Output of a DFT surrogate for possibly hypothetical materials (not calculations)

Formula & Space group & Functional & Remark & Result \\
\hline
PtIrSe$_{4}$ & C2/m & ML-r2SCAN+rVV10 & - & mean imaginary dielectric constant ε₂ due to interband transitions at wavelengths of 800 to 2500 nm 21.3 \\
Rb$_{7}$NaBi$_{8}$As$_{8}$ & Pmn2$_{1}$ & ML-r2SCAN + SOC & - & conduction-band spin-splitting coefficient α 0.4475 eV Å \\
Hf3RhIr2 & P4/mmm & ML-r²SCAN & - & ε$_{2}$^inter(1 eV) 23.8 \\
C$_{12}$H$_{16}$Rb$_{2}$N$_{12}$O$_{16}$Zn & C2/m & ML-r2SCAN+rVV10 & - & density of states effective mass of holes 13.8 m0 \\
ScIn2Cu2Ag5Pd6 & C2/m & ML-r²SCAN & - & cohesion energy calculated with SO coupling 3.80 eV per atom \\
amorphous Sn42Zn42Mg16 oxide & - & ML-r2SCAN+rVV10 & a learned potential made the glass & average bond length 2.038 angstrom \\
Na$_{2}$ZnHgSb$_{2}$ & Pmc2$_{1}$ & ML-r2SCAN+rVV10 & - & volume 25.8 Å³/atom \\
CsAgPtBr$_{6}$ & P312 & ML-r2SCAN+rVV10 & - & volume 36.0 Å³/atom \\